ML estimates for real and hypothetical materials (not calculations).

Within ML-HSE06, interstitial H in AlF3 in Cmcm (remark: further charges may be stable) is found to have a (+1/0) level relative to the valence band maximum of 6.99 eV.

Within an ML model of a learned potential, a-Si₀.₇₃Sc₀.₂Al₀.₀₇O₁.₈₆₅ is found to have a density ρ of 2.45 g/cm³.